Surrogate-model predictions

Pd migration by the interstitial mechanism in InGaAs2 (space group P-4m2) (ordered zinc-blende, charge +1) was studied in estimated r2SCAN meta-GGA, where its migration barrier equals 0.28 eV.
A pair made of a Mg substitutional on C and a Ge substitutional on Si in 3C-SiC (space group #216) was studied in ML-predicted HSE06 hybrid DFT (remark: shallow levels aren't counted), where its charge-state transition level (2+/+) referenced to the VBM equals 0.61 eV.
Within surrogate HSE06 hybrid DFT, a pair made of a Ni substitutional on Mo and a C substitutional on S in 2H-MoS2 (space group #194) is found to have an association energy for (C_{S}–Ni_{Mo})^2- from C_{S}^- + Ni_{Mo}^- (positive if bound) of 0.18 eV.
Sr on Al's site next to interstitial Na in θ-Al2O3 (space group C2/m) was studied in ML-estimated HSE06 hybrid DFT (remark: shallow levels aren't counted), where its charge-state transition level (2+/+) referenced to the VBM equals 0.32 eV.
Within surrogate HSE06 hybrid DFT, a pair made of a K interstitial defect and a Sn substitutional on Zn in ZnO is found to have an association energy for (Sn_{Zn}–K_{i})^3+ from Sn_{Zn}^2+ + K_{i}^+ (positive if bound) of -0.93 eV.
A pair made of an O interstitial and an Y substitutional on Hf in monoclinic HfO2 was studied in ML-HSE06 hybrid DFT, where its association energy for (Y_{Hf}–O_{i})^3- from Y_{Hf}^- + O_{i}^2- (positive if bound) equals -0.07 eV.
Vacancy-assisted diffusion of substitutional Ta on Zn sites in ZnTe (charge state +1) was studied in estimated r2SCAN meta-GGA, where its migration barrier equals 1.6 eV.
Within ML-r2SCAN meta-GGA, Sn migration by the vacancy mechanism in NiSi2 (space group Fm-3m) (fluorite-type, on Si's site, paired with a vacancy of Si) is found to have a migration barrier of 1.9 eV.
A pair made of substitutional Zn and substitutional In in Si was studied in ML-predicted HSE06 hybrid DFT (remark: shallow levels aren't counted), where its charge-state transition level (0/-) referenced to the VBM equals 0.51 eV.
Within estimated HSE06 hybrid DFT, a pair made of a Zn monovacancy and a Ge substitutional on Ga in InGaZnO4 (space group #10) (ordered arrangement of the alloy atoms) is found to have an association energy for (Ge_{Ga}–V_{Zn})^- from Ge_{Ga}^+ + V_{Zn}^2- (positive if bound) of 0.87 eV.
A pair made of a S substitutional on O and a Cl substitutional on O in monoclinic ZrO2 was studied in estimated HSE06 hybrid DFT, where its association energy for Fermi level at the conduction band minimum (positive if bound) equals 0.46 eV.
Within ML-predicted HSE06 hybrid DFT, Ca on Be's site next to Zr on Be's site in wurtzite BeO (space group P63mc) (remark: shallow levels aren't counted) is found to have a charge-state transition level (+/0) referenced to the VBM of 6.19 eV.
A pair made of a Sc substitutional on Hf and a P substitutional on Zr in ordered Hf0.5Zr0.5O2 (space group #7) (ordered arrangement of the alloy atoms) was studied in ML-estimated HSE06 hybrid DFT, where its association energy for (P_{Zr}–Sc_{Hf})^0 from P_{Zr}^+ + Sc_{Hf}^- (positive if bound) equals 0.36 eV.
A pair made of a Sb substitutional on Ga and a S substitutional on N in GaN was studied in ML-predicted HSE06 hybrid DFT, where its association energy for neutral pair from neutral constituents (positive if bound) equals -0.67 eV.
Within ML-estimated r2SCAN meta-GGA, W migration by the interstitial mechanism in CdTe (space group F-43m) (zinc-blende, charge +1) is found to have a migration barrier of 0.79 eV.
A pair made of a Mg substitutional on B and a C substitutional on B in h-BN was studied in ML-HSE06 hybrid DFT, where its association energy for (C_{B}–Mg_{B})^+ from C_{B}^+ + Mg_{B}^0 (positive if bound) equals 1.13 eV.